ML-DFT (r2SCAN) gives AuTaFeRu (space group F-43m, #216) a reflectance at a wavelength of 550 nm of 55 %.
ML-DFT (r2SCAN) predicts that Sc₃Au₉Cu₂ (space group Immm, #71) has a reflectance at a wavelength of 550 nm of 53 %.
ML-DFT (r2SCAN) predicts that TaRh₅Al₄ (space group P4/mmm, #123) has a reflectance at a wavelength of 550 nm of 50 %.
ML-DFT (r2SCAN) gives La₂AlGe₂ (space group P4/mbm, #127) a reflectance at a wavelength of 550 nm of 54 %.
ML-DFT (r2SCAN) gives CaYPd₂Bi₂ (space group P-3m1, #164) a reflectance at a wavelength of 550 nm of 45 %.
ML-DFT (r2SCAN) gives Ca₂IrPdZn₄ (space group Amm2, #38) a reflectance at a wavelength of 550 nm of 61 %.
ML-DFT (r2SCAN) predicts that ScCoRh2Mo2 (space group Cmmm) has a reflectance at a wavelength of 550 nm of 63 %.
ML-DFT (r2SCAN) gives Nb₈Ni (space group I4/mmm, #139) a reflectance at a wavelength of 550 nm of 64 %.
ML-DFT (r2SCAN) gives YSc₂ (space group P6₃/mmc, #194) a reflectance at a wavelength of 550 nm of 54 %.
ML-DFT (r2SCAN) gives Sc₃FePt₂ (space group Cmmm, #65) a reflectance at a wavelength of 550 nm of 49 %.
ML-DFT (r2SCAN) predicts that Hf₃TaTi₅Zn (space group R-3m, #166) has a reflectance at a wavelength of 550 nm of 56 %.
ML-DFT (r2SCAN) predicts that Gd₃In (space group Pm-3m, #221) has a reflectance at a wavelength of 550 nm of 55 %.